Machine-learning estimates, not calculations

ML-r2SCAN+rVV10 run on Im-3m Mo(100) on Fm-3m CoSi2(110) finished: work of separation = 4.48 J/m²